Neither calculated nor measured, every value below is a machine-learned model's estimate of what the named method would find. Some random noise has been added.

At the ML-predicted HSE06 level, the binding energy (drop in energy from two distant neutral defects to one neutral pair) for a defect pair in rutile GeO2 with one Se atom in place of a host O atom next to an interstitial Mn atom is 0.4 eV.
For a system consisting of the S_i defect at the junction of TaC (rock salt) and Ge(110) (remark: an idealized interface), the ML-predicted r2SCAN minimum segregation energy (interface minus semiconductor interior, at the most favourable site) is about -2.6 eV.
With exchange and correlation described by ML-predicted r2SCAN, the dopant segregation energy for the Ni (fcc)/Si(001) heterointerface hosting a substitutional As atom (remark: an idealized interface) is -0.7 eV.
ML-predicted HSE06 predicts the neutral binding energy (referenced to the two isolated neutral defects, positive if pairing is favoured) for a complex of Au at a site normally held by Si and substitutional Li at nearest-neighbour separation in silicon to be 1.4 eV.
In this work, the work of separation (relaxed separated slabs minus the joined interface, per unit area, with the impurity on its preferred side) for a layer of Fe(110) on a substrate of La-ended X1 oxyorthosilicate-type La2SiO5(010) with an amount of Cl equivalent to 1/3 ML sandwiched between them (remark: this method failed a lab check: a work of adhesion's change between two substrates) at the ML-predicted r2SCAN+rVV10 level is about 0.8 J/m2.
